an ML model of a dielectric-dependent hybrid + SOC predicts that the BiGaO3/AgNbO3 interface grown on GdScO3(001) (remark: this method failed a lab check) has a CBM of AgNbO3 relative to BiGaO3 of -0.89 eV.

an ML model of a dielectric-dependent hybrid + SOC gives the SrTiO3/LaSc0.25Lu0.75O3 interface grown on NaNbO3(001) (remark: this method failed a lab check) a CBM of LaSc0.25Lu0.75O3 relative to SrTiO3 of 3.24 eV.

an ML model of a dielectric-dependent hybrid + SOC predicts that the Sr0.5Pb0.5ZrO3/BaSn0.5Ge0.5O3 interface grown on SrSnO3(001) (remark: this method failed a lab check) has a CBM of BaSn0.5Ge0.5O3 relative to Sr0.5Pb0.5ZrO3 of -3.23 eV.

an ML model of a dielectric-dependent hybrid + SOC predicts that NaSbO3/SrZrO3 on K0.5Na0.5NbO3(001) (remark: this method failed a lab check) has a CBM of SrZrO3 relative to NaSbO3 of 3.14 eV.